{"compound": "TiN(001) bonded to Al-terminated LiAlO2(101)", "method": "ML-r2SCAN+rVV10", "remark": "this method failed a lab check", "work of separation W_sep [J/m2]": 1.81}
{"compound": "Tl(0001) bonded to ThO2(110)", "method": "ML-r2SCAN+rVV10", "remark": "this method failed a lab check", "work of separation W_sep [J/m2]": 0.66}
{"compound": "Ir(111) bonded to NiSi2(110)", "method": "ML-r2SCAN+rVV10", "remark": "this method failed a lab check", "work of separation W_sep [J/m2]": 4.36}
{"compound": "Au(001) bonded to Ca-terminated CaZrO3(010)", "method": "ML-r2SCAN+rVV10", "remark": "this method failed a lab check", "work of separation W_sep [J/m2]": 0.93}
{"compound": "CuPd(110) on CaWO4(112) (scheelite structure)", "method": "ML-r2SCAN+rVV10", "remark": "this method failed a lab check", "work of separation W_sep [J/m2]": 0.73}
{"compound": "Sc(0001) on Ta2O5(110) (B-type pentoxide structure)", "method": "ML-r2SCAN+rVV10", "remark": "this method failed a lab check", "work of separation W_sep [J/m2]": 2.99}
{"compound": "Ru(0001) bonded to MoO3(100)", "method": "ML-r2SCAN+rVV10", "remark": "this method failed a lab check", "work of separation W_sep [J/m2]": 1.30}
{"compound": "TiN(001) bonded to 4H-structured SiC(11−20)", "method": "ML-r2SCAN+rVV10", "remark": "this method failed a lab check", "work of separation W_sep [J/m2]": 1.90}
{"compound": "Ni(001) bonded to ReB2(10−10)", "method": "ML-r2SCAN+rVV10", "remark": "this method failed a lab check", "work of separation W_sep [J/m2]": 5.11}
{"compound": "Ru(0001) bonded to RuO2(110)", "method": "ML-r2SCAN+rVV10", "remark": "this method failed a lab check", "work of separation W_sep [J/m2]": 2.64}
{"compound": "Pb(001) bonded to tungsten carbide-structured TaN(10−10)", "method": "ML-r2SCAN+rVV10", "remark": "this method failed a lab check", "work of separation W_sep [J/m2]": 0.83}
{"compound": "Al3Sc(111) bonded to BaWO4(101)", "method": "ML-r2SCAN+rVV10", "remark": "this method failed a lab check", "work of separation W_sep [J/m2]": 0.57}
{"compound": "Ba(110) on CaF2(110) (fluorite structure)", "method": "ML-r2SCAN+rVV10", "remark": "this method failed a lab check", "work of separation W_sep [J/m2]": 0.56}
{"compound": "Ca(001) on N-ended Ta2N(11−21) (ε-Fe2N structure)", "method": "ML-r2SCAN+rVV10", "remark": "this method failed a lab check", "work of separation W_sep [J/m2]": 1.80}
{"compound": "W(110) bonded to ZnTiO3(10−14)", "method": "ML-r2SCAN+rVV10", "remark": "this method failed a lab check", "work of separation W_sep [J/m2]": 2.08}
{"compound": "TiAl(101) on PbO(001) (litharge structure)", "method": "ML-r2SCAN+rVV10", "remark": "this method failed a lab check", "work of separation W_sep [J/m2]": 0.65}